Estimates for ideal, clean interfaces

Compound	Method	Remark	Result
C2/m Lu2Si2O7(010) on P42/nmc HfO2(001)	ML-r2SCAN+rVV10	-	work per unit area to separate the interface into two free surfaces 1.42 J/m2
Au (111)/B-terminated ZrB2 (0001)	ML-r2SCAN+rVV10	this method has passed no lab check, and failed one on pairs that react	reversible work per unit area to separate the interface into two free surfaces 2.75 J/m2
P63/mmc Mg(0001) on Pm-3n Mo3Ge(110)	ML-r2SCAN+rVV10	-	work per unit area to separate the interface into two free surfaces 2.69 J/m2
Co (100) [Fm-3m]/Ni3Si (100) [Pm-3m] stack	ML-r2SCAN+rVV10	-	work per unit area to separate the interface into two free surfaces 5.55 J/m2
P4/mbm Nb3B2(111) on Pnma AlO2H(100)	ML-r2SCAN+rVV10	this method failed a lab check: work of separation	work per unit area to separate the interface into two free surfaces 1.37 J/m2
MoSi2 (001) [I4/mmm]/LaMg3 (100) [Fm-3m] stack	ML-r2SCAN+rVV10	-	work per unit area to separate the interface into two free surfaces 2.61 J/m2
Zr2Se (010) [Pnnm]/LiPd (0001) [P-6m2] stack	ML-r2SCAN+rVV10	-	work per unit area to separate the interface into two free surfaces 3.02 J/m2
Pd2Si (10-10) [P-62m]/ZrO2 (110) [Fm-3m] stack	ML-r2SCAN+rVV10	this method failed a lab check: work of separation	work per unit area to separate the interface into two free surfaces 1.64 J/m2
ZnGa2Se4 (001) [I-4]/VFeSb (100) [F-43m] stack	ML-r2SCAN+rVV10	-	work per unit area to separate the interface into two free surfaces 2.08 J/m2
LaMg3 (100) [Fm-3m]/GaAs (110) [F-43m] stack	ML-r2SCAN+rVV10	this method failed a lab check: work of separation	work per unit area to separate the interface into two free surfaces 1.74 J/m2
P42/mnm RuO2(110) on P4/nmm NdSF(001)	ML-r2SCAN+rVV10	this method failed a lab check: work of separation	work per unit area to separate the interface into two free surfaces 1.18 J/m2
ScNbO4 (010) [P2/c]/AlF3 (01-12) [R-3c] stack	ML-r2SCAN+rVV10	-	work per unit area to separate the interface into two free surfaces 0.86 J/m2
Pbcn W2C(111) on I4/m Ta4N5(001)	ML-r2SCAN+rVV10	-	work per unit area to separate the interface into two free surfaces 3.92 J/m2
MnGa (001) [P4/mmm]/Ge2ON2 (100) [Cmc21] stack	ML-r2SCAN+rVV10	this method failed a lab check: work of separation	work per unit area to separate the interface into two free surfaces 2.89 J/m2
KAs (001) [P212121]/ScPdSb (110) [F-43m] stack	ML-r2SCAN+rVV10	-	work per unit area to separate the interface into two free surfaces 0.81 J/m2
SiTe2 (01-11) [P-3m1]/BaO2 (001) [I4/mmm] stack	ML-r2SCAN+rVV10	this method failed a lab check: work of separation	work per unit area to separate the interface into two free surfaces 0.28 J/m2
ZrW2 (111) [Fd-3m]/AgScO2 (0001) [R-3m] stack	ML-r2SCAN+rVV10	this method failed a lab check: work of separation	work per unit area to separate the interface into two free surfaces 4.14 J/m2
Ni2Si (100) [Pnma]/RbTmO2 (10-14) [R-3m] stack	ML-r2SCAN+rVV10	this method failed a lab check: work of separation	work per unit area to separate the interface into two free surfaces 1.68 J/m2
Hf5Te4 (110) [I4/m]/CaP (10-10) [P-62m] stack	ML-r2SCAN+rVV10	this method failed a lab check: work of separation	work per unit area to separate the interface into two free surfaces 1.56 J/m2
SnO2 (100) [P42/mnm]/IrF3 (01-12) [R-3c] stack	ML-r2SCAN+rVV10	-	work per unit area to separate the interface into two free surfaces 1.66 J/m2
Fm-3m Ag(111) on P63mc ZnS(0001)A	ML-r2SCAN+rVV10	this method failed a lab check: work of separation	work per unit area to separate the interface into two free surfaces 0.88 J/m2
Cr3C (010) [Pnma]/Co2FeAl (110) [Fm-3m] stack	ML-r2SCAN+rVV10	-	work per unit area to separate the interface into two free surfaces 5.18 J/m2
Ni(001) on Ca-ended CaZrO3(010) (orthorhombic perovskite structure)	ML-r2SCAN+rVV10	this method failed a lab check: a work of adhesion's change between two substrates	reversible work per unit area to separate the interface into two free surfaces 1.45 J/m2
Y2C (0001) [R-3m]/TiIr3 (110) [Pm-3m] stack	ML-r2SCAN+rVV10	-	work per unit area to separate the interface into two free surfaces 3.83 J/m2